# Output of a DFT surrogate for known or invented materials

- HoHg (110)/cubic La$_{2}$O$_{3}$ (110) stack: ML-r²SCAN+rVV10 (remark: this method failed a lab check) work of separation 1.80 J/m²
- rhombohedral LaAlO$_{3}$ (01$\bar{1}$2)/LaAs (100) [Fm$\bar{3}$m] stack: ML-r²SCAN+rVV10 (remark: this method failed a lab check) work of separation 1.11 J/m²